Estimates, from a fitted model

# ML-estimated maximum zone-centre phonon frequency [wavenumbers]; ML-estimated shear modulus [GPa]
Sc5Re2Si7 | 434 87
Ag2GeMnS4 | 395 17.4
MgCo<sub>2</sub>PdO<sub>6</sub> | 675 74
Sr<sub>2</sub>SiW<sub>2</sub>O<sub>10</sub> | 1078 44.0
HfSc | 163 38.2
Sr<sub>2</sub>CoRuO<sub>6</sub> | 710 59
Rb<sub>6</sub>Ti<sub>2</sub>O<sub>7</sub> | 739 13.6
Ca2MgTeO6 | 767 82
Cd<sub>0.99</sub>Pt<sub>0.01</sub> | 107 22.6
La<sub>7</sub>Mg<sub>8</sub>Ge<sub>10</sub> | 270 45.3
Hf8Ca11Sn3 | 185 24.6
ClCo | 294 14.3
CdFHfKO<sub>3</sub> | 747 40.4
CsNi<sub>4</sub>V<sub>3</sub>S<sub>12</sub> | 482 17.8
Rb<sub>2</sub>In<sub>6</sub>Mo | 193 16.9
Ir<sub>0.99</sub>Ti<sub>0.01</sub>O<sub>2</sub> | 776 98
NdBiSe<sub>3</sub> | 184 25.1
Ba0.05Sr1.95Fe0.97Te0.89O6 | 760 69
CaErFeCuO<sub>5</sub> | 669 67
CaAl<sub>2</sub>Cl<sub>8</sub> | 489 6.5
Na<sub>2</sub>O<sub>4</sub>TiZn | 761 31.0
Rb2IrO3 | 657 19.8
NaN | 1283 19.9
Ima2 YSr<sub>2</sub>AsO<sub>5</sub> | 783 43.8
P21/c La2CuMnO6 | 648 61
Sb<sub>4</sub>Co<sub>3</sub> | 279 58
BaGeTe3 | 248 10.7
KH<sub>6</sub>C<sub>3</sub>S<sub>5</sub>N | 2826 5.8
LiCd0.29Mn1.71O4 | 667 55
VMo<sub>2</sub>Se<sub>4</sub> | 321 46.6
TiHBrO | 1827 25.1
Li<sub>2</sub>PdBr<sub>4</sub> (lithium tetrabromopalladate(II)) | 333 9.4